Estimates, from a fitted model

ML-estimated energy gap [eV]
Rb2SiIBr5 is 3.0
Ag2Te0.94S0.06 is 0.22
CaZrS2.55O0.45 (#62) is 2.4
Sb0.92Au0.08TeI is 1.1
Nd4Se2.8S0.2O4 is 2.0
Cs2GeTe3 is 1.4
Mn(TbSe2)2 is 1.8
EuGeSb2S6 is 1.5
Li0.16Cu1.84ZnSnS4 (#82) is 1.5
ordered CsTeBr1.5I1.5 is 1.6
KCrAsSe5 is 1.1
Si2Os is 0.9
Zn8Sn4S15 is 2.4
AlC3S2Br5N is 3.2
AsC3S2.8Se0.2NF11 is 4.3
RbLaFe2Cl2O3 is 2.6
LiBi3(ClTe2)2 is 0.52
PIrO is 2.3
R-3m Na0.9Cs0.1InO2 is 3.8
Cs2EuSnSe4 is 1.8
K2NaVS4 is 2.2
Ge0.5C0.5 is 2.6
Cd0.5Hg0.5Te is 0.38
Y0.7Ce0.3OSbSe2 is 0.66
La3In0.9Ge0.5Bi0.1S7 is 2.4
Sb2I4O13 is 3.2
Ba6FeB3S12 is 2.0
Be2.95Mg0.05Sb2 is 0.73
Fe0.34V1.66O3 is 0.8
Zr0.2Ta1.8N3.03O0.12 is 1.7
Sn8Ru3Se2S12 is 1.0
CuCd0.1Ba1.9InS4 is 2.3